- amorphous Si33Sc4.5O41.9N20.6: an ML model of a learned potential mass density 2.68 g cm⁻³
- Al1 Te2 (space group P-1), (11-1) surface plane, from the bulk band edges: ML-DFT-HSE06 valence band maximum below the vacuum level 5.37 eV
- N4 W3 Zr8 (space group C2/m): ML-DFT-r2SCAN unscreened plasma frequency ω_p from the r²SCAN functional 2.85 eV
- Cu4 Zn3 (space group Immm), (001) surface plane: ML-DFT-r2SCAN E_vac − E_F 4.31 eV
- Nd(HCO2)(SO4)·H2O (space group P41): ML-r2SCAN+rVV10 m_h* 7.8 mₑ
- YTe/H-terminated diamond(111): ML-r2SCAN with HSE06 band edges (remark: this method failed a lab check) n-type SBH 4.40 eV
- amorphous Sr-Zr-O (cation ratio Sr:Zr = 61:39): ML-r2SCAN with HSE06's shift (remark: a learned potential made the glass; this method failed a lab check) predicted Tauc band gap 4.98 eV
- amorphous Si32.8B3.2O51.2N12.8: ML-r2SCAN with HSE06's shift (remark: a learned potential made the glass; this method failed a lab check) predicted Tauc band gap 5.80 eV